Estimated by a model fitted to DFT

R-3m SrZrN2(10-14) on Pnma Sr3SiO(100) | surrogate r2SCAN+rVV10 | work of separation per unit area 0.82 J m⁻²
cubic NiSi2(111) on top of trigonal La2O3(0001) | surrogate r2SCAN+rVV10 (remark: this method failed a lab check: work of separation) | work of separation per unit area 1.74 J m⁻²
cubic YRh2(111) on top of tetragonal CaCrO4(110) | surrogate r2SCAN+rVV10 (remark: this method failed a lab check: work of separation) | work of separation per unit area 1.77 J m⁻²
tetragonal NbAs(103) on top of hexagonal Ti5Si3(10-10) | surrogate r2SCAN+rVV10 | work of separation per unit area 3.41 J m⁻²
cubic TbAs(100) on top of cubic SrPd2(111) | surrogate r2SCAN+rVV10 | work of separation per unit area 1.47 J m⁻²
cubic BaMoO3(100) on top of orthorhombic Rb2Se3(010) | surrogate r2SCAN+rVV10 (remark: this method failed a lab check: work of separation) | work of separation per unit area 0.95 J m⁻²
tetragonal YB4(100) on top of hexagonal Nb2AlC(0001) | surrogate r2SCAN+rVV10 | work of separation per unit area 3.23 J m⁻²
Fd-3m YPt2(100) on Fm-3m SrF2(110) | surrogate r2SCAN+rVV10 (remark: this method failed a lab check: work of separation) | work of separation per unit area 1.16 J m⁻²
cubic YZn(100) on top of hexagonal Re(0001) | surrogate r2SCAN+rVV10 | work of separation per unit area 3.55 J m⁻²
tetragonal In(101) on top of rhombohedral MgPSe3(0001) | surrogate r2SCAN+rVV10 (remark: this method failed a lab check: work of separation) | work of separation per unit area 0.35 J m⁻²
cubic Rh(111) on top of tetragonal NbPd3(101) | surrogate r2SCAN+rVV10 | work of separation per unit area 5.43 J m⁻²
tetragonal Nb5Se4(110) on top of rhombohedral AgScO2(01-12) | surrogate r2SCAN+rVV10 (remark: this method failed a lab check: work of separation) | work of separation per unit area 0.78 J m⁻²